ML estimates for real and hypothetical materials.

At the ML-r2SCAN+rVV10 level, a PbTe (110)/orthorhombic SrZrO3 (010) stack shows a shortest distance across of 2.43 Å.

At the ML-r2SCAN+rVV10 level, a K2Se (110)/ThO2 (110) stack, fit 2 shows a shortest distance across of 2.68 Å.

According to ML-r2SCAN+rVV10, a K (110)/PbSe (100) stack has a shortest distance across of 3.20 Å.

According to ML-r2SCAN+rVV10, an Y2BiO2 (101)/Ba2ZrS4 (001) stack has a shortest distance across of 2.54 Å.

According to ML-r2SCAN+rVV10, a La2Si2O7 (011)/CuTe (001) stack has a shortest distance across of 3.25 Å.

According to ML-r2SCAN+rVV10, a CaI2 (0001)/PbTe (100) stack has a shortest distance across of 3.84 Å.

According to ML-r2SCAN+rVV10, a MgCl2 (0001)/hexagonal Co (0001) stack has a shortest distance across of 3.09 Å.

At the ML-r2SCAN+rVV10 level, a HfN (100)/Gd2Ti2O7 (110) stack shows a shortest distance across of 1.99 Å.

According to ML-r2SCAN+rVV10, Fm-3m HoAs(100) on R-3m Ba3V2O8(01-15) has a shortest distance across of 2.24 Å.

According to ML-r2SCAN+rVV10, a δ-NbN (100)/Ca4P2O (001) stack has a shortest distance across of 2.44 Å.

At the ML-r2SCAN+rVV10 level, a CaZnF4 (101)/Te (10-10) stack shows a shortest distance across of 2.75 Å.

According to ML-r2SCAN+rVV10, Pmn21 Cu2HgSiSe4(010) on P2/c ScTaO4(010) has a shortest distance across of 2.22 Å.